Estimates for ideal, clean interfaces

Crystal	Method	Remark	W_sep [J m-2]
Cc Cu2GeS3(010) on F-43m BN(110)	surrogate r2SCAN+rVV10	-	0.81
trigonal tantalum hemicarbide (01-11)/tetragonal AlInP2(100) [zincblende (110)] interface	surrogate r2SCAN+rVV10	this method failed a lab check: work of separation	2.36
P21/m MoTe2(001) on Imma Zn2SnO4(101) [spinel (111)]	surrogate r2SCAN+rVV10	this method failed a lab check: work of separation	0.76
cubic actinium dihydride (111)/cubic lithium chloride (100) interface	surrogate r2SCAN+rVV10	this method failed a lab check: work of separation	0.54
hexagonal beryllium(10-11)/cubic TiRu(100) interface	surrogate r2SCAN+rVV10	-	4.4
cubic silver(111)/hexagonal tantalum diboride (0001) interface	surrogate r2SCAN+rVV10	-	3.11
P63/mmc NbSe2(0001) on P-3m1 Ba5Nb4O15(0001)	surrogate r2SCAN+rVV10	this method failed a lab check: work of separation	0.48
Fm-3m Pt(100) on Im-3m W(110)	surrogate r2SCAN+rVV10	-	5.89
Pm-3m LaSn3(100) on Fm-3m BaF2(110)	surrogate r2SCAN+rVV10	this method failed a lab check: work of separation	0.65
Pm-3m Sc3InN(110) on Pm-3m TmIn3(100)	surrogate r2SCAN+rVV10	-	2.14
Pm-3m Pd3Sn(111) on P-62m Pt2Ge(11-21)	surrogate r2SCAN+rVV10	-	2.81
Fm-3m K2O(111) on Fd-3m MgAl2O4(100)	surrogate r2SCAN+rVV10	-	1.08
orthorhombic Ru5Si3(110)/tetragonal Mg2NF(101) interface	surrogate r2SCAN+rVV10	this method failed a lab check: work of separation	1.64
Li-terminated lithium aluminate (101) with a zirconium(0001) overlayer	surrogate r2SCAN+rVV10	this method failed a lab check: a work of adhesion's change between two substrates	1.21
P-421c Pd4Se(100) on Fddd Sc2Se3(001)	surrogate r2SCAN+rVV10	this method failed a lab check: work of separation	1.67
P-3m1 TiS2(0001) on P-3m1 MgAl2C2(0001)	surrogate r2SCAN+rVV10	-	1.44
VSi-terminated trivanadium silicide (001) with a Cu3Au(111) overlayer	surrogate r2SCAN+rVV10	this method has passed no lab check, and failed one on pairs that react	3.51
tetragonal yttrium disilicide (103)/tetragonal NbGa3(101) interface	surrogate r2SCAN+rVV10	-	2.39
tetragonal tin dioxide (101)/trigonal tin disulfide (0001) interface	surrogate r2SCAN+rVV10	-	0.25
hexagonal trititanium aluminide (10-10)/monoclinic tantalum diantimonide (20-1) interface	surrogate r2SCAN+rVV10	-	2.99
tetragonal ditungsten boride (001)/cubic strontium selenide (100) interface	surrogate r2SCAN+rVV10	this method failed a lab check: work of separation	1.23
tetragonal ditantalum silicide (112)/trigonal magnesium chloride (0001) interface	surrogate r2SCAN+rVV10	this method failed a lab check: work of separation	0.42
Pt3Sn(111) on NaTaO3(001) (orthorhombic perovskite structure)	surrogate r2SCAN+rVV10	this method failed a lab check: a work of adhesion's change between two substrates	0.84
hexagonal beryllium(0001)/tetragonal silver indium telluride (110) interface	surrogate r2SCAN+rVV10	this method failed a lab check: work of separation	0.78